Surrogate-model predictions

ferroelectric orthorhombic hafnium(IV) oxide, C-S pair (CO–SO)
functional: estimated HSE06 hybrid DFT
binding energy (positive if they attract) (C_O(-2) + S_O(0) → C_O–S_O(-2)): 0.28 eV

α-aluminum(III) oxide in R3̄c, Li-Cr pair (Li_{Al}–Crᵢ)
functional: ML-predicted HSE06 hybrid DFT
binding energy (positive if they attract) (Li_Al(-2) + Cr_i(+2) → Li_Al–Cr_i(0)): 2.65 eV

4H-carborundum, B-H pair (BSi–HSi)
functional: ML-estimated HSE06 hybrid DFT
binding energy (positive if they attract) (B_Si(0) + H_Si(0) → B_Si–H_Si(0)): 1.04 eV

elemental silicon-I, F-vacancy pair (FSi–VSi)
functional: surrogate HSE06 hybrid DFT
binding energy (positive if they attract) (Fermi level at the valence band's top): 2.78 eV